Approximate values: calculated results with some random noise added.

The approximate HSE06 value of the segregation energy (from the interior of Si) for P substituting for Ge or Si at the Si0.5Ge0.5/Si(001) heterointerface (1.69 x 10^14 cm^-2) (remark: the alloy is an ordered stand-in) is about -0.05 eV.
We report the approximate r2SCAN segregation energy (from the interior of Si0.5Ge0.5) for Sn in place of Ge or Si at the interface of Si0.5Ge0.5 on Ge(001) (1.55×10¹⁴ per cm²) (remark: the alloy is an ordered stand-in) as about 0.0 eV.
If you need the segregation energy (from the interior of Al0.25Ga0.75N) for Cd in place of Al or Ga at the interface of Al0.25Ga0.75N on GaN(0001) (2.85×10¹⁴ per cm²), approximate HSE06 gives about 0.0 eV.
Going by approximate HSE06, the segregation energy (from the interior of GaN) for As incorporated on the N sublattice at the AlN-on-GaN(0001) interface (2.85 x 10^14 cm^-2) should be 0.0 eV.
The approximate r2SCAN segregation energy (from the interior of Si0.75Ge0.25) for Be in place of Ge or Si at the interface of Si on Si0.75Ge0.25(001) (0.83×10¹⁴ per cm²) (remark: the alloy is an ordered stand-in) is about 0.0 eV.
This section concerns Te substituting for Ge or Si at the Si0.5Ge0.5/Si(110) heterointerface (1.19 x 10^14 cm^-2) (remark: the alloy is an ordered stand-in), whose segregation energy (from the interior of Si0.5Ge0.5) in approximate HSE06 is about 0.01 eV.
Based on approximate HSE06, the segregation energy (from the interior of Si) for a substitutional P impurity (Ge or Si site) at the Ge-on-Si(001) interface (1.69 x 10^14 cm^-2) is estimated at 0.10 eV.
For the Si/Si0.75Ge0.25(001) heterojunction with O incorporated interstitially at the interface (1.66 x 10^14 cm^-2) (remark: the alloy is an ordered stand-in; a nearly equal site gives another shift), the segregation energy (from the interior of Si0.75Ge0.25) at the approximate HSE06 level of theory is -0.1 eV.
The approximate r2SCAN segregation energy (from the interior of Si0.5Ge0.5) for C substituting for Ge or Si at the Si0.5Ge0.5/Si(001) heterointerface (1.69 x 10^14 cm^-2) (remark: the alloy is an ordered stand-in) is -0.20 eV.
Approximate r2SCAN | Bi incorporated on the N sublattice at the In0.25Ga0.75N-on-GaN(0001) interface (2.85 x 10^14 cm^-2) | segregation energy (from the interior of In0.25Ga0.75N) | -0.1 eV
The approximate r2SCAN functional places the segregation energy (from the interior of Si) for Sn substituting for Ge or Si at the Si0.5Ge0.5/Si(001) heterointerface (1.69 x 10^14 cm^-2) (remark: the alloy is an ordered stand-in) at 0.0 eV.
If approximate r2SCAN is used for Ge in place of Al or In at the interface of In0.5Al0.5As on InP(001) (1.43×10¹⁴ per cm²), the resulting segregation energy (from the interior of InP) is -0.2 eV.
For Zn in place of Ge or Si at the interface of Si on Si0.75Ge0.25(001) (0.83×10¹⁴ per cm²) (remark: the alloy is an ordered stand-in), the segregation energy (from the interior of Si) at the approximate r2SCAN level of theory is about -0.3 eV.
If you need the segregation energy (from the interior of Ge) for a substitutional Se impurity (Ge or Si site) at the Ge-on-Si(001) interface (1.69 x 10^14 cm^-2), approximate HSE06 gives about -0.09 eV.
Here the segregation energy (from the interior of In0.5Ga0.5As) for P incorporated on the As sublattice at the In0.5Al0.5As-on-In0.5Ga0.5As(001) interface (1.44 x 10^14 cm^-2) is given by approximate r2SCAN as about 0.0 eV.
The short answer is that the approximate r2SCAN segregation energy (from the interior of Ge) for a substitutional N impurity (Ge or Si site) at the Ge-on-Si(110) interface (1.59 x 10^14 cm^-2) (remark: another sort of site lies lower) is -0.51 eV.
This section concerns the Si0.5Ge0.5/Ge(001) heterojunction with an interfacial Ge or Si atom replaced by Al (1.55 x 10^14 cm^-2) (remark: the alloy is an ordered stand-in), whose segregation energy (from the interior of Si0.5Ge0.5) in approximate HSE06 is -0.2 eV.
